ML-r2SCAN meta-GGA predicts that amorphous Sn55Zn32Ag13 oxide (remark: a learned potential made the glass) has a static dielectric constant ε0 of 15.2.
ML-HSE06 + SOC predicts that Si0.9375Ge0.0625/Al0.5625Ga0.4375As, coherently strained to (110)-oriented Si0.75Ge0.25 (remark: this method failed a lab check) has a CBO (second layer relative to the first layer) of 0.29 eV.
ML-r2SCAN+rVV10 predicts that ML SnO contacted by Os(10-10) has an unrelaxed work of adhesion of 2.38 J/m2.
ML-HSE06 + SOC predicts that AlSb/InAs0.6875P0.3125, coherently strained to (001)-oriented GaSb (remark: this method failed a lab check) has a VBO (first layer relative to the second layer) of 0.26 eV.